Machine-learning estimates, not calculations

GeO2 (space group P42/mnm), I_O–V_O pair in charge state +1, rutile by estimated r2SCAN => diffusion barrier 3.66 eV
α-quartz SiO2 (space group P3221), Cd_Si substitutional defect with one P atom in place of a host Si atom as its nearest neighbour by ML-estimated HSE06 => binding energy (Fermi level at the conduction band's bottom) -0.29 eV
diamond-cubic Ge, Zn at a site normally held by Ge adjacent to an empty Ge lattice site by ML-HSE06 => binding energy at E_F = the conduction band's bottom -0.1 eV
α-Al2O3, O_Al-O_Al pair by ML-predicted HSE06 => binding energy of the neutral pair 2.55 eV
WSe2 (space group P63/mmc), vanadium migration by the interstitial mechanism, bulk 2H, charge 0 by surrogate DFT-r2SCAN => migration barrier 1.39 eV
C-type Y2O3, nearest-neighbor pair of substitutional boron on the yttrium sublattice and arsenic replacing an oxygen atom by ML-estimated HSE06 (remark: shallow levels aren't counted) => +1/0 level, VBM-referenced 2.69 eV
4H-SiC, Fe substituting for Si adjacent to substitutional B on the C site by ML-HSE06 => pair binding energy for a Fermi level at the valence band's top 1.43 eV
polar orthorhombic HfO2, nearest-neighbour configuration of In occupying one Hf site and substitutional Mn on the Hf site by ML-predicted HSE06 => binding energy of the +2 complex 0.47 eV
h-BN (space group P63/mmc), C_B-Cl_i complex by estimated HSE06 (remark: shallow levels aren't counted) => distance of the +2/+1 level below the conduction band 3.91 eV
litharge-type SnO, Mg_int(+2) by estimated HSE06 => hopping barrier for long-range diffusion 0.65 eV
GaSb (space group F-43m), interstitial Hf diffusion, zinc-blende, charge 0 by surrogate HSE06 => energy barrier for diffusion (excluding formation) 1.58 eV
fluorite CaF2, Ta on Ca moving with a neighbouring V_Ca with charge -2 by ML-estimated r2SCAN => activation energy for migration 2.41 eV
ZnTe (space group F-43m), As migration by the vacancy mechanism, zinc-blende, on Te's site, paired with a vacancy of Te, charge +1 by ML-predicted r2SCAN => migration enthalpy 1.52 eV
anatase TiO2, nearest-neighbor pair of a Cr_i interstitial and interstitial carbon by ML-predicted HSE06 (remark: shallow levels aren't counted) => transition level above valence band (+8/+7) 1.24 eV
monoclinic ZrO2 (space group P21/c), interstitial Cu atom as a nearest neighbour of one C atom in an interstitial position by surrogate HSE06 (remark: shallow levels aren't counted) => transition level above valence band (+1/-1) 3.28 eV
wurtzite AlN (space group P63mc), nearest-neighbour configuration of the Sc_Al substitutional defect and As occupying one N site by surrogate HSE06 (remark: shallow levels aren't counted) => +1/0 ionization level above the VBM 1.46 eV
HfSiO4 (space group I41/amd), complex of a La atom occupying a Hf site and a vacancy on the O site by estimated HSE06 => neutral complex dissociation energy 3.58 eV
β-Ga2O3, Ca on Ga's site next to Mg on Ga's site by ML-estimated HSE06 (remark: shallow levels aren't counted) => E(-1/-2) − E_VBM 1.47 eV
bulk 2H-MoS2, Ga_S-Y_Mo complex by ML-estimated HSE06 (remark: shallow levels aren't counted) => position of the 0/-1 level above the VBM 0.56 eV
wurtzite GaN, interstitial Sn atom with charge 0 by surrogate r2SCAN => migration energy 1.48 eV
rhombohedral perovskite LaAlO3, first-neighbour pair formed by As occupying one Al site and Cl substituting for O by surrogate HSE06 => Fermi-level-dependent binding energy at mid-gap -0.16 eV
zinc-blende AlAs (space group F-43m), Na on Al's site next to interstitial Na by surrogate HSE06 (remark: shallow levels aren't counted) => ε(0/-1) above the valence band maximum 0.39 eV
zinc-blende GaAs, Mg on Ga's site next to W on Ga's site by estimated HSE06 => association energy for Mg_Ga(-1) + W_Ga(+3) → Mg_Ga–W_Ga(+2) 0.74 eV
bixbyite In2O3 (space group Ia-3), V_In vacancy beside substitutional Ca on the In sublattice by estimated HSE06 => reaction energy gain for Ca_In(-1) + v_In(-3) → Ca_In–v_In(-4) -0.97 eV
BeO (space group P63mc), Pd_int in charge state 0, wurtzite by ML-estimated r2SCAN => activation energy for migration 0.75 eV
β-Si3N4, Li_Si-Sb_Si complex by ML-estimated HSE06 => binding energy of the +1 complex 0.7 eV
zircon-type ZrSiO4, nearest-neighbor pair of a W_Si substitution and a Ca atom occupying a Si site by ML-estimated HSE06 (remark: shallow levels aren't counted) => +3/+2 level relative to the VBM 0.19 eV
zinc-blende ZnSe, W on Zn's site next to Y on Zn's site by ML-estimated HSE06 (remark: shallow levels aren't counted) => transition level below conduction band (+2/+1) 1.2 eV
GaP (space group F-43m), W_int^+6, zinc-blende by ML-estimated HSE06 => kinetic barrier to long-range diffusion 2.58 eV
wurtzite ZnO (space group P63mc), C-on-Zn substitution with one Sn atom in place of a host Zn atom as its nearest neighbour by ML-predicted HSE06 (remark: shallow levels aren't counted) => ε(+1/0) referenced to the valence band edge 2.32 eV
hexagonal La2O3, complex of C substituting for O and Mg at a La site by ML-predicted HSE06 => pair binding energy (C_O(+6) + Mg_La(-1) → C_O–Mg_La(+5)) 2.19 eV
silicon, one S atom in place of a host Si atom and a single Fe interstitial on neighbouring sites by ML-predicted HSE06 (remark: shallow levels aren't counted) => transition level for +1/0 relative to the VBM 0.68 eV